Properties predicted by machine learning for known or invented materials (not simulated directly).

AlSnRu2Pb2 (Fmm2)
functional: ML-DFT-r2SCAN
plasma frequency: 2.78 eV

Ca2La2In3 (Pmma)
functional: ML-DFT-r2SCAN
plasma frequency: 2.12 eV

Pd5As3 (P4/ncc)
functional: ML-DFT-r2SCAN
plasma energy in r2SCAN: 3.53 eV

MgPtSbO6 (P21/c)
functional: ML-DFT-r2SCAN
plasma frequency: 0.95 eV

YGa2Ni (Cmcm)
functional: ML-DFT-r2SCAN
plasma frequency: 4.08 eV

Al5Au4Ge4 (I4/m)
functional: ML-DFT-r2SCAN
plasma frequency: 4.73 eV

PdCu5Ga2 (Pbam)
functional: ML-DFT-r2SCAN
plasma frequency: 6.59 eV

Pd14InBi (P4/mmm)
functional: ML-DFT-r2SCAN
plasma frequency: 3.67 eV

Pt5SiGe (P4/mmm)
functional: ML-DFT-r2SCAN
plasma frequency: 2.93 eV

Os6PdIn (P4/mmm)
functional: ML-DFT-r2SCAN
plasma frequency: 4.91 eV

MnSeO (Pmmn)
functional: ML-r²SCAN+rVV10
plasma frequency: 2.97 eV

Ce6TiGa2 (P-62m)
functional: ML-DFT-r2SCAN
plasma frequency: 1.58 eV

Ca2Mg3Au2 (C2/m)
functional: ML-DFT-r2SCAN
plasma frequency: 4.91 eV

La3PdGa (Cmmm)
functional: ML-DFT-r2SCAN
plasma frequency: 2.48 eV

ScIr2Si (Cmcm)
functional: ML-DFT-r2SCAN
plasma frequency: 3.58 eV

Li4MgMn6Bi5 (P-6m2)
functional: ML-DFT-r2SCAN
plasma frequency: 1.36 eV

Mg2Ir12P7 (P-6)
functional: ML-DFT-r2SCAN
plasma frequency: 1.91 eV

Au5Sn (Cmmm)
functional: ML-DFT-r2SCAN
plasma frequency: 6.93 eV

Ti10Cr3Co10Si6Sn3 (P4mm)
functional: ML-DFT-r2SCAN
plasma frequency: 1.75 eV

AgFe3(AlO3)4 (R32)
functional: ML-DFT-r2SCAN
plasma frequency: 0.76 eV

LaSr2Ag (P4mm)
functional: ML-DFT-r2SCAN
plasma frequency: 2.35 eV

V5ZnP (P4/mmm)
functional: ML-DFT-r2SCAN
plasma frequency: 2.49 eV

Na2Y7B12 (P-3m1)
functional: ML-DFT-r2SCAN
plasma frequency: 2.84 eV

Th2Ga (I4/mcm)
functional: ML-DFT-r2SCAN
plasma frequency: 4.00 eV